Properties predicted by machine learning for possibly hypothetical materials (not first-principles results)

We ran ML-r²SCAN+rVV10 with HSE06 band edges on the V_Sc defect in triclinic Sc2In2Ag2Se7 (P-1) (under the most favorable growth conditions for the defect) (remark: further charges may be stable) and found that its defect formation enthalpy with the Fermi energy at midgap is 0.95 eV.
When the V_S defect in stannite Ag2ZnGeS4 (under the most favorable growth conditions for the defect) is calculated with ML-r²SCAN with HSE06 band edges (remark: further charges may be stable), the defect formation enthalpy with the Fermi energy at midgap is 1.44 eV.